Estimates, from a fitted model

Columns: ML-estimated Debye temperature [K]; ML-estimated enthalpy of formation from the elements [eV/atom]; ML-estimated volume per atom [Å³]
Co$_{0.595}$Ni$_{0.255}$V$_{2}$Se$_{4}$: 271, -0.77, 18.2
SrTiPCl: 323, -1.7, 22
CuIr$_{2}$Te$_{3.83}$S$_{0.17}$: 159, -0.27, 23
VSnS2: 278, -0.8, 19.2
Ti$_{3}$Al$_{0.71}$Ga$_{0.29}$: 468, -0.29, 16.7
AlSn: 268, 0.01, 24
BaBi$_{2}$: 142, -0.76, 37
Ag3Ga4: 219, -0.03, 17.7
NdFePN: 368, -1.1, 15.7
GdPr6Sn6: 218, -0.9, 30
TbGa$_{5}$Ni: 342, -0.50, 17.3
TbMgAl: 351, -0.37, 23
HfRh$_{2}$: 297, -0.74, 15.8
C2/m Ca13Ga14: 306, -0.51, 26
Fe$_{0.129}$Mn$_{2.021}$Ir$_{5}$B$_{2}$: 302, -0.34, 12.3
ZrNb$_{2}$Mo: 280, -0.09, 18.5
LaAl$_{3}$Ni: 391, -0.60, 19.1
La6Cu0.98Te0.02Sb15: 236, -0.8, 29
Gd$_{3}$Bi$_{4}$Ni$_{3}$ (I-43d, cubic): 214, -0.70, 23
praseodymium ruthenium cobalt phosphide PrRu₃.₈₅Co₀.₁₅P₁₂: 557, -0.68, 15.2
CeAg₂CB₂ (No. 139): 331, -0.29, 14.1
Zr$_{0.64}$Nb$_{0.36}$: 182, -0.05, 21
Sr$_{2}$Nd$_{2}$Ti$_{2}$Cd$_{1.98}$Zn$_{0.02}$O$_{11}$: 423, -3.0, 13.3
CeLiP: 319, -1.2, 21